Crystal  Symmetry  Case  Method  Remark  Result
hexagonal AuNi2Y3Zn3  P-62m  -  ML-DFT-r2SCAN  -  unscreened Drude plasma energy 4.09 eV
tetragonal MgNd2O5Pd  P4/mbm  -  ML-DFT-r2SCAN  -  electron eff. mass (ab plane) 3.0 m_e
monoclinic Ca2HfSi4Ta  P2/m  -  ML-DFT-r2SCAN  -  Poisson coefficient 0.223
monoclinic BaBiCrO6Tc  Pc  -  ML-r²SCAN+U and HSE06  -  clamped-ion polarisability 20.9 Å³ per formula unit
tetragonal HfN3Pt12V2Y12  P4/mmm  -  ML-DFT-r2SCAN  -  reflectance (λ = 550 nm) 47.6 %
orthorhombic Ca2Pd6V  Fmmm  -  ML-DFT-r2SCAN  -  optical absorption per unit volume of a small spherical particle in water between 400 and 700 nm 16.6 μm²/μm³
tetragonal N3O2S3  I4/mmm  -  ML-DFT-HSE06  -  predicted Eg^SOC 1.04 eV
RuV2O5  Pmn21  -  ML-r²SCAN+U  -  minimum lattice thermal conductivity κ_min 1.94 W/m-K
tetragonal BaCuTe3Zn  I-4  -  ML-r²SCAN+rVV10  -  largest sphere-integrated spin magnetisation 0.30 μB
hexagonal CSi  P63mc  substitutional arsenic impurity at the silicon site  ML-DD-RSH-CAM  further charges may be stable  Ec − ε(+1/0) 0.15 eV
tetragonal Cu4Sc3Zn  P4/mmm  -  ML-DFT-r2SCAN  -  optical absorption per unit volume of a small spherical particle in water between 400 and 700 nm 25.0 μm²/μm³
hexagonal Ga30Ge9La6Lu6P3Pt4  P-6  -  ML-DFT-r2SCAN  -  ε2^inter(5 eV) 9.0
Sn0.125Ge0.875/Ga0.5625Al0.4375As heterojunction, coherently strained to (001)-oriented Si  -  -  ML-HSE06 with spin–orbit coupling  -  predicted Eg(Al0.4375Ga0.5625As) 1.41 eV
orthorhombic Dy5In4Pd2  Pbam  -  ML-DFT-r2SCAN  -  optical absorption per unit volume of a small spherical particle in water between 700 and 1350 nm 5.71 μm²/μm³
monoclinic O12Ru2Sr6Zn  C2/m  300 K  ML-DFT-r2SCAN  -  four-phonon percentage of the total scattering rate of heat-carrying phonons 13.9
Zn3As2O8  P21/c  -  ML-DFT-r2SCAN  -  electron density-of-states effective mass 0.35 m_e
monoclinic CaGaGeO6Y  P21  -  ML-r²SCAN+rVV10  -  bandgap pressure coefficient αP 68 meV/GPa
orthorhombic AlSe3Tm  Cmc21  -  ML-r²SCAN+rVV10 and r²SCAN  -  electron polaron effective mass 1.05 m_e
orthorhombic CaIn3Mo2  Pmmn  -  ML-DFT-r2SCAN  -  average sound speed v_avg 2.68 km s⁻¹
TiLaLiZn  P4mm  -  ML-DFT-r2SCAN  -  ε2^inter(1 eV) 44.2
Ag16Mg7TeO32  I-4  -  ML-DFT-r2SCAN  -  crystallographic density Dx 6.38 g/cc
hexagonal CrIn2Zr6  P-62m  -  ML-DFT-r2SCAN  -  net spin moment 0.000 Bohr magnetons per atom
tetragonal Cr3CuPd12  P4/mmm  -  ML-DFT-r2SCAN  -  universal anisotropy 1.09
monoclinic FeIn2Nb6Ni14V  P21/m  -  ML-DFT-r2SCAN  -  largest sphere-integrated spin magnetisation 2.33 μB